| Compound | Symmetry | System | Method | Remark | Result |
|---|---|---|---|---|---|
| non-crystalline Ta₂O₅-Al₂O₃-La₂O₃ (36 mol% Al₂O₃ and 18 mol% La₂O₃, balance Ta₂O₅) | - | - | ML-r²SCAN | a learned potential made the glass | predicted band gap (tail states included) 3.9 eV |
| ZnO/In0.125Al0.875N on In0.125Ga0.875N(0001) | - | - | ML-HSE06+SOC | this method failed a lab check | conduction band discontinuity ΔEc (positive if higher in In₀.₁₂₅Al₀.₈₇₅N) 1.0 eV |
| Ca3(AsO4)2 | P21/c | C on As's site | ML-HSE06 | further charges may be stable | acceptor ionization energy (0/−1) 1.8 eV |
| VN(100) (Fm3̄m)/InGaO₃(0001) (P6₃/mmc) stack | - | - | ML-r2SCAN+rVV10 | this method failed a lab check | work of separation 1.4 J m-2 |